According to ML-r2SCAN, tetragonal In5GeSn (#84) has a cohesive energy E_c of 2.64 eV/atom.
According to ML-r2SCAN, Zr12Nb8Ge40Pt5 (Pmm2) has a cohesive energy E_c of 5.21 eV/atom.
According to ML-r2SCAN, orthorhombic PdTiB4 (#65) has a cohesive energy E_c of 5.96 eV/atom.
According to ML-r2SCAN, monoclinic TiGaKGeO6 (#8) has a cohesive energy E_c of 5.29 eV/atom.
According to ML-r2SCAN, trigonal Sn3La6O14 (#143) has a cohesive energy E_c of 6.23 eV/atom.
At the ML-r2SCAN+rVV10 level, rhombohedral CuK3Te2 (#167) shows a cohesive energy E_c of 2.84 eV/atom.
According to ML-r2SCAN, Ce8Dy3Y4S9 (C2/c) has a cohesive energy E_c of 5.39 eV/atom.
At the ML-r2SCAN level, Sc3Co2IrSn3 (P-62m) shows a cohesive energy E_c of 4.77 eV/atom.
According to ML-r2SCAN+rVV10, triclinic HfGe8Sn3Se24 (#1) has a cohesive energy E_c of 3.58 eV/atom.
According to ML-r2SCAN, PdIn3 (P-1) has a cohesive energy E_c of 3.12 eV/atom.
According to ML-r2SCAN, tetragonal Fe2CaC2 (#139) has a cohesive energy E_c of 5.24 eV/atom.
According to ML-r2SCAN, tetragonal Ga2ThSc2Rb (#123) has a cohesive energy E_c of 3.71 eV/atom.
At the ML-r2SCAN level, rhombohedral AlNa15I3Cl15 (#166) shows a cohesive energy E_c of 3.21 eV/atom.
At the ML-r2SCAN+rVV10 level, tetragonal Ga2SbS4 (#87) shows a cohesive energy E_c of 3.61 eV/atom.
At the ML-r2SCAN level, VMoAu4 (C2/m) shows a cohesive energy E_c of 4.04 eV/atom.
According to ML-r2SCAN, Ba2Ta2O7 (Imma) has a cohesive energy E_c of 6.93 eV/atom.